Read every value below as a machine-learned estimate of what the stated method would give, not as a calculation or measurement. Some random noise has been added.

For Cd (0001) in contact with HfC (001) (rock salt type) across an interface containing zirconium at 0.73 monolayer coverage (remark: this method has passed no lab check, and failed one on pairs that react), the work of separation (relaxed, with the impurity staying on whichever surface gives the lower energy) at the ML-predicted r²SCAN+rVV10 level of theory is about 2.9 J/m^2.
The entry for VC (001) (rock salt type) coated with Au (111), with 9.3 atoms of sulfur per square nanometre at the boundary (remark: not checked against measurements) records the ML-predicted DFT (r2SCAN) relaxed separation work (lower of the values for leaving the impurity on the film or on the substrate) as 0.2 J/m^2.
Note that the ML-predicted hybrid DFT (HSE06) trap binding energy (last interstitial only, all species neutral, positive if trapped) for one hafnium atom in an interstitial position attached to a cluster of three Sb substituted next to a vacancy in diamond-cubic Ge (Fd-3m) is about 2.2 eV.
Going by ML-predicted DFT (r2SCAN), the segregation energy (minimum dopant energy over interface sites minus its energy within the semiconductor) for substitutional tellurium on the Si site at the boundary between Si (001) and a film of HfRu (remark: an idealized interface) should be about -1.3 eV.
We report the ML-predicted r²SCAN+rVV10 relaxed adhesion energy (work per area to split the interface, minimized over which surface keeps the impurity) for the NiAl (110)/MgF2 (100) (rutile type) interface after the addition of 7.9e14 atoms/cm² of silicon (remark: this method failed a lab check: a work of adhesion's change between two substrates) as 0.5 J/m^2.
For a defect pair of the palladium interstitial and the hydrogen interstitial in sinoite (disilicon dinitride oxide), the binding energy (positive if they attract) (between neutral defects) at the ML-predicted hybrid DFT (HSE06) level of theory is about 2.2 eV.
For reference, the ML-predicted hybrid DFT (HSE06) association energy for neutral defects (positive means attraction) for Ge-site H next to Ge-site Zr in zinc blende SiGe (F-43m, an ordered alloy) is 2.57 eV.
The binding energy (positive if they attract) (between neutral defects) that ML-predicted hybrid DFT (HSE06) assigns to a bismuth dopant on a silicon site adjacent to an aluminum interstitial defect in zincblende SiGe (ordered arrangement of the alloy atoms) is 0.4 eV.
Within ML-predicted DFT (r2SCAN), the relaxed adhesion energy (work per area to split the interface, minimized over which surface keeps the impurity) for a film of Ru (0001) on In2O3 (0001) (corundum structure) with manganese at a coverage of 3/4 ML at the interface (remark: not checked against measurements) comes to 3.5 J/m^2.
ML-predicted r²SCAN+rVV10 | In (101) bonded to CoSi2 (110) (fluorite type) with sulfur at a dose of 9.0e14 cm^-2 in between (remark: this method has passed no lab check, and failed one on pairs that react) | relaxed separation work | 1.1 J/m^2
With the ML-predicted r²SCAN+rVV10 functional, the relaxed interfacial work of separation for Pd (001) on PbF2 (111) (fluorite type) with boron at 8.9 atoms per nm² trapped beneath the film (remark: this method failed a lab check: a work of adhesion's change between two substrates) works out to 0.6 J/m^2.
In the case of interstitial cobalt at the interface between W and Si (001) (remark: an idealized interface), the dopant segregation energy (best interface site relative to the semiconductor interior, negative if the interface is preferred) from ML-predicted DFT (r2SCAN) is -2.11 eV.
With the ML-predicted r²SCAN+rVV10 functional, the relaxed adhesion energy (work per area to split the interface, minimized over which surface keeps the impurity) for Co (0001) on BaO (001) (rock salt type) with chlorine impurities at 9.2e14 cm⁻² trapped beneath the film (remark: this method failed a lab check: a work of adhesion's change between two substrates) works out to 0.6 J/m^2.
ML-predicted hybrid DFT (HSE06) predicts the binding energy (positive if they attract) (between neutral defects) for a tellurium-site vacancy adjacent to a magnesium dopant on a cadmium site in zincblende cadmium telluride (F-43m) to be 0.50 eV.
ML-predicted DFT (r2SCAN) puts the best-site segregation energy for an interface between YPt3 and Ge (111) containing one beryllium atom in place of a host Ge atom (remark: an idealized interface) at about -1.0 eV.
Based on ML-predicted DFT (r2SCAN), the best-site segregation energy for the platinum interstitial where a-Al0.6Hf0.4O1.7 meets SiGe (001) (remark: an idealized interface; a learned potential made the glass) is estimated at -0.4 eV.
As for the P_Ge–Ca_Ge center in zinc-blende Si0.5Ge0.5 (#216, chemically ordered alloy), the pairing energy (positive = bound) for neutral pair from neutral constituents with ML-predicted hybrid DFT (HSE06) comes out at 1.22 eV.
For a vacancy of Ti next to interstitial Pd in tetragonal SrTiO3 (I4/mcm), we find the ML-predicted hybrid DFT (HSE06) binding energy E$_{b}$ (neutral defects, positive means attraction) to be about 7.7 eV.
